Estimated by a model fitted to DFT

The Be_Si-Se_O complex in α-quartz SiO2 was studied in ML-HSE06, where its binding energy (positive if they attract) (between neutral defects) equals 4.3 eV.
Interstitial Li next to interstitial N in monoclinic HfO2 was studied in ML-estimated HSE06, where its binding energy, neutral complex from neutral partners equals 3.49 eV.